Surrogate-model predictions

NiSb2 (010) on a Ba4Sb2O (101) substrate by ML-predicted r²SCAN+rVV10 (remark: this method failed a lab check: work of separation) -> work of interfacial separation 0.95 J m-2